Machine-learning estimates, not calculations

Within ML-estimated DFT-HSE06, the Sb–Ca complex (Sb(Al)–Ca(Al)) in zinc-blende AlAs (F-43m) (remark: shallow levels aren't counted) is found to have an E(+/0) - E_VBM of 1.37 eV. Within surrogate DFT-HSE06, Te on As's site next to interstitial C in zinc-blende GaAs (F-43m) is found to have a binding energy of the complex (energy released on pairing) for Te(As) (q = +1) + C(i) (q = 0) -> (Te(As)–C(i)) (q = +1) of 0.24 eV. Vacancy-mediated Al diffusion on the Ru sublattice in hcp Ru (P6_3/mmc) was studied in ML-DFT-r2SCAN, where its migration barrier equals 2.12 eV. Within ML-DFT-r2SCAN, vacancy-mediated Ni diffusion on the La sublattice in hexagonal La2O3 (P-3m1) (doubly negative) is found to have a migration barrier of 1.78 eV. Within estimated DFT-HSE06, the vacancy–Ga complex (v(Ga)–Ga(O)) in monoclinic Ga2O3 is found to have a binding energy of the complex (energy released on pairing) for EF = Ev + Eg/2 of 6.9 eV. Within ML-estimated DFT-HSE06, Ag on Hf's site next to Sr on Hf's site in monoclinic HfO2 (P21/c) (remark: shallow levels aren't counted) is found to have an E(3-/4-) - E_VBM of 2.5 eV. Zr migration by the interstitial mechanism in ZnSe (F-43m) (zinc-blende, charge 0) was studied in estimated DFT-r2SCAN, where its migration barrier equals 1.21 eV. The Zn–B complex (Zn(Si)–B(C)) in 4H-SiC (P6_3mc) was studied in surrogate DFT-HSE06 (remark: shallow levels aren't counted), where its E_CBM - E(+/0) equals 2.86 eV. Within ML-DFT-r2SCAN, migration of the Mn interstitial in θ-Al2O3 (C2/m) (net charge +4) is found to have a migration barrier of 1.6 eV. Migration of the B interstitial in cuprite Cu2O (Pn-3m) (singly positive) was studied in ML-estimated DFT-r2SCAN, where its migration barrier equals 1.07 eV. Within ML-estimated DFT-HSE06, migration of the Mn interstitial in bixbyite Sc2O3 (Ia-3) (triply positive) is found to have a migration barrier of 1.29 eV. Within surrogate DFT-HSE06, the Ni–F complex (Ni(i)–F(Si)) in Si-I is found to have a binding energy of the complex (energy released on pairing) for F(Si) (q = -1) + Ni(i) (q = 0) -> (F(Si)–Ni(i)) (q = -1) of 1.08 eV. K on Al's site next to Zn on Al's site in wurtzite AlN (P63mc) was studied in ML-DFT-HSE06, where its binding energy of the complex (energy released on pairing) for neutral defects equals 0.82 eV. Within estimated DFT-HSE06, C on Ga's site next to interstitial Ga in wurtzite GaN (P63mc) (remark: shallow levels aren't counted) is found to have an E(4+/2+) - E_VBM of 0.95 eV. Within surrogate DFT-HSE06, the Sc–Be complex (Sc(Zr)–Be(Zr)) in baddeleyite (ZrO2) is found to have a binding energy of the complex (energy released on pairing) for Be(Zr) (q = +1) + Sc(Zr) (q = -1) -> (Be(Zr)–Sc(Zr)) (q = 0) of 0.88 eV. S on O's site next to interstitial O in bixbyite In2O3 (Ia-3) was studied in estimated DFT-HSE06 (remark: shallow levels aren't counted), where its E(5+/2+) - E_VBM equals 0.91 eV. The Hf–Cd complex (Hf(Si)–Cd(Si)) in beta-Si3N4 (P6_3/m) was studied in surrogate DFT-HSE06, where its binding energy of the complex (energy released on pairing) for Cd(Si) (q = -2) + Hf(Si) (q = 0) -> (Cd(Si)–Hf(Si)) (q = -2) equals 0.14 eV. Within surrogate DFT-HSE06, Al on Mo's site next to Y on Mo's site in 2H-MoS2 (P63/mmc) is found to have a binding energy of the complex (energy released on pairing) for neutral defects of 0.45 eV. Se on S's site next to Se on S's site in 2H-WS2 (P63/mmc) was studied in ML-predicted DFT-HSE06, where its binding energy of the complex (energy released on pairing) for Se(S) (q = 0) + Se(S) (q = 0) -> (Se(S)–Se(S)) (q = 0) equals -0.1 eV. The Ti–Cu complex (Ti(Hf)–Cu(Si)) in tetragonal HfSiO4 (I4_1/amd) was studied in ML-estimated DFT-HSE06, where its binding energy of the complex (energy released on pairing) for Cu(Si) (q = -3) + Ti(Hf) (q = 0) -> (Cu(Si)–Ti(Hf)) (q = -3) equals 0.61 eV. The La–Ba complex (La(Ga)–Ba(Zn)) in monoclinic InGaZnO4 (P2/m) (atomically ordered alloy) was studied in surrogate DFT-HSE06, where its binding energy of the complex (energy released on pairing) for n-type limit, EF = Ec equals 0.16 eV. Within ML-DFT-HSE06, Al on Zn's site next to As on Zn's site in ZnTe (F-43m) is found to have a binding energy of the complex (energy released on pairing) for Al(Zn) (q = +1) + As(Zn) (q = -1) -> (Al(Zn)–As(Zn)) (q = 0) of 0.52 eV. Within ML-predicted DFT-HSE06, Al on Ga's site next to interstitial K in zinc-blende GaP (F-43m) is found to have a binding energy of the complex (energy released on pairing) for Al(Ga) (q = 0) + K(i) (q = +1) -> (Al(Ga)–K(i)) (q = +1) of 0.05 eV. A vacancy of In next to interstitial Cl in zinc-blende InP (F-43m) was studied in ML-DFT-HSE06 (remark: shallow levels aren't counted), where its E(+/0) - E_VBM equals 0.19 eV.